Approximate values: calculated results with some random noise added.

Checked the approximate r²SCAN+rVV10 with HSE06 band edges CBO (MoSe2 − WSeTe) for MoSe2/WSeTe bilayer and got -0.7 eV.
Note that the approximate r²SCAN with HSE06 band edges Schottky barrier Φ_p for a MoB/diamond(110) Schottky junction (remark: this method failed its lab check) is 1.41 eV.
Checked the approximate DFT-HSE06 metastable (5+/4+) level's depth below the conduction band minimum for the complex formed by an interstitial H atom and a N dopant on an O site (H(i)–N(O)) in β-Ga2O3 (C2/m) (remark: N_O–H_i(+5) may not be converged) and got about 3.53 eV.
The predicted acceptor ionization energy (0/-) for Hf on Y's site next to interstitial H in cubic Y2O3 (Ia-3), using approximate DFT-HSE06, is about 5.19 eV.
Approximate DFT-HSE06 | In on Cd's site next to a vacancy of Cd in zinc-blende CdTe (F-43m) | E_bind (neutral defects, > 0 is attractive) | about 1.40 eV
If approximate DFT-HSE06 is used for La on Zr's site next to interstitial H in HfZrO4 (Pc, an ordered alloy), the resulting metastable (-/2-) level relative to the valence band maximum is 2.6 eV.
With exchange and correlation described by approximate r²SCAN (VASP, relaxed), the segregation energy with respect to a bulk site for silicon contacted by amorphous Ti0.50Si0.50 (sample 14) with B in place of Si at site 4 of plane 4 (4 neighboring Si atoms) is -0.56 eV.
For B for Ge in plane 2 (site 2, with 4 Ge as neighbours) at a contact of amorphous Ti0.50Ge0.50 on Ge, sample 1, the change in electron Schottky barrier height at the approximate r²SCAN (Ansatz, on VASP's structure) level of theory is 0.14 eV.
